junction between ZnTe and Ga₀.₅In₀.₅Sb, strained to CdSe (110) | ML-HSE06 + SOC (remark: this method failed a lab check) | valence band step from In₀.₅Ga₀.₅Sb to ZnTe -0.95 eV
junction between AlP₀.₁₂₅As₀.₈₇₅ and Ge, strained to Zn₀.₁₈₇₅Mg₀.₈₁₂₅S (110) | ML-HSE06 + SOC (remark: this method failed a lab check) | valence band step from Ge to AlAs₀.₈₇₅P₀.₁₂₅ -1.34 eV